ML-r2SCAN+rVV10 predicts that glassy Y<sub>0.48</sub>Al<sub>0.31</sub>Hf<sub>0.21</sub>O<sub>x</sub> (remark: a learned potential made the glass) has a formation energy per atom of -3.66 eV per atom.
ML-r2SCAN and r2SCAN+rVV10 predicts that CsCu2IH2 (P21/m) has a static dielectric constant κ of 7.0.
ML-r2SCAN+rVV10 with HSE06 band edges gives a Sb (0001)/SrO (100) stack (remark: this method failed a lab check) an electron barrier height of 3.54 eV.
an ML model of the study of a defect (r2SCAN+rVV10, against HSE06's band edges) gives a H interstitial (H<sub>i</sub>) in Ni<sub>5</sub>V<sub>3</sub>Sb<sub>5</sub> (#5) (remark: further charges may be stable) a defect formation energy at mid-gap under the most favorable growth conditions of 1.15 eV.